# ML estimates for materials that may not exist (not simulated directly)

Calculations on (NO2)PtAu6 (space group Cmmm) with ML-DFT-HSE06 yield an estimated band gap of 0.00 eV.

With ML-DFT-r2SCAN, we obtain for Co1 Mo1 O6 Ru1 (space group P-31c) a static relative permittivity of 32.6.

With ML-DFT-HSE06, we obtain for the (-112) surface of SrCr2(P2O7)2 (space group P-1) (from the bulk band edges) an ionization energy of 8.41 eV.

Calculations on the (20-21) surface plane of P1 Te35 Ti36 (space group P-6m2) with ML-DFT-r2SCAN yield a surface energy of 0.87 J m-2.

Calculations on the (011) surface plane of Co2 In5 Y1 (space group Immm) with ML-DFT-r2SCAN yield a work function φ of 3.85 eV.

Calculations on AlAs/In0.5Al0.375Ga0.125P on Al0.375Ga0.625P(110) with ML-HSE06 + spin-orbit coupling (remark: this method failed a lab check) yield a hole barrier from AlAs into In₀.₅Al₀.₃₇₅Ga₀.₁₂₅P of 0.15 eV.

With ML-DFT-r2SCAN, we obtain for Cu2 Mo1 Ni5 (space group I4/mmm) a modulus of rigidity of 89 GPa.

With ML-r2SCAN with HSE06 band edges, we obtain for an As substitutional on Si (AsSi) in silicon nitride (space group P31c) (growth conditions most conducive to defect formation) (remark: further charges may be stable) a defect formation energy at mid-gap of 4.01 eV.

Calculations on Ag2 S4 Sn1 Ti1 (space group Pmn2₁) with ML-DFT-r2SCAN yield a r2SCAN electronic dielectric constant of 8.7.

Calculations on CaMg₂Bi₂(0001) [P-3m1] on strontium germanate (10-1) [C2/c] with ML-r2SCAN+rVV10 (remark: this method failed a lab check) yield an interface separation energy of 0.80 J m-2.

Calculations on a N substitutional on O (NO) in Mg1 O2 Sr1 (space group I4₁/amd) with ML-DFT-HSE06 (remark: further charges may be stable) yield a (0/-) charge transition level above the VBM of 2.32 eV.

Calculations on the iridium(111)–antifluorite-structured lithium oxide (110) interface with ML-r2SCAN+rVV10 with HSE06 band edges yield an n-type barrier height of 4.06 eV.